{"compound": "LaAl₂Si", "space_group": "I4̄m2", "system": "(116) slab", "method": "ML-r²SCAN", "adsorption energy of CO by r2SCAN [eV]": -1.03}
{"compound": "LaYSb", "space_group": "I4/mmm", "system": "(001) slab", "method": "ML-RPBE", "adsorption energy of H by RPBE [eV]": -0.24}
{"compound": "Sc₃AlGe₂", "space_group": "Immm", "system": "(100) slab", "method": "ML-RPBE", "adsorption energy of H by RPBE [eV]": -0.65}
{"compound": "palladium ditelluride", "space_group": "Fd3̄m", "system": "(111) slab", "method": "ML-r²SCAN", "adsorption energy of H by r2SCAN [eV]": 0.17}
{"compound": "V₄SiO₂", "space_group": "Cmcm", "system": "(130) slab", "method": "an ML model of the study of adsorption in HSE06+D4 (starting from r2SCAN's structures)", "adsorption energy of H by HSE06+D4 [eV]": -0.93}
{"compound": "SrCu2Ga2", "space_group": "I4/mmm", "system": "(210) surface", "method": "an ML model of the study of adsorption in HSE06 (starting from r2SCAN's structures)", "adsorption energy of S by HSE06 [eV]": -1.82}
{"compound": "La₄PdSi₃", "space_group": "Pmm2", "system": "(100) slab", "method": "ML-RPBE", "adsorption energy of CO by RPBE [eV]": -1.58}
{"compound": "Mg₆Ir₂B", "space_group": "Pmm2", "system": "(100) slab", "method": "an ML model of the study of adsorption in HSE06 (starting from r2SCAN's structures)", "adsorption energy of O by HSE06 [eV]": -1.71}